NiYRh (C2/m); ML-DFT (r2SCAN); Drude plasma energy ħΩ_p 3.2 eV